Predictions of a model fitted to DFT (not calculations)

- chalcopyrite MgGeAs$_2$, (2 1 3) facet, from the bulk band edges: ML-r2SCAN+rVV10 E$_{vac}$ − E$_{VBM}$ 5.04 eV
- tetragonal Ba$_2$ZnTi$_2$OSe$_6$ (P$\bar{4}$2$_1$m), (1 0 1) facet, from the bulk band edges: ML-r2SCAN E$_{vac}$ − E$_{VBM}$ 5.60 eV
- AsB9Zn (100) surface (P-1), from the bulk band edges: ML-HSE06 E$_{vac}$ − E$_{VBM}$ 5.57 eV
- tetragonal BaMgO$_2$ (I4$_1$/amd), (1 0 1) facet, from the bulk band edges: ML-r2SCAN E$_{vac}$ − E$_{VBM}$ 3.46 eV